Estimates, from a fitted model

# ML-estimated band gap [electron-volts]; ML-estimated melting point [K]; ML-estimated incompressibility [GPa]
Cs4K2ZnSi2O8, 4.9 1231 41.3
Tm2ZrCuS6 (P21/c), 1.3 1552 73
monoclinic BiI0.2Br0.8 (No. 12), 0.24 627 20.6
SrFBi0.4Cr0.6S2, 0.9 1401 61
Rb2Ba0.05Sn0.95Br3Cl3, 3.2 767 12.4
Zn1.2Ca1.8N2, 1.7 1581 88
Li1.9Na0.1HgSiTe4, 1.1 851 29.3
EuNa2S4Si, 2.6 1303 36.4
Ba2AgB3 (Fddd), 1.3 1469 52
Tl2SeI6, 1.2 557 16.9
Cu7GeSe4SI, 1.4 1128 63
Cs2ZrI4Br2, 2.4 976 11.6
K2Hf2ZrAg12S13, 1.8 1137 44.0
AgCeS2, 1.7 1695 66
K4Mn0.25Co0.75O3, 1.7 1107 39.2
ZrSe1.9Te0.1, 0.9 1621 36.8